Cu3Sn (100) [Pmmn]/TeO2 (101) [P4_12_12] junction by ML-r2SCAN+rVV10 (remark: this method failed a lab check) → work of separation 0.7 J/m2
MoTe2 (0001) [P6_3/mmc]/Na2Te (110) [Fm-3m] junction, lattice match 2 by ML-r2SCAN+rVV10 (remark: this method failed a lab check) → work of separation 0.2 J/m2
Sn (100) [I4_1/amd]/BaZnOS (011) [Cmcm] junction, lattice match 3 by ML-r2SCAN+rVV10 (remark: this method failed a lab check) → work of separation 0.6 J/m2
MgBr2 (0001) [P-3m1]/W (110) [Im-3m] junction by ML-r2SCAN+rVV10 (remark: this method failed a lab check) → work of separation 0.4 J/m2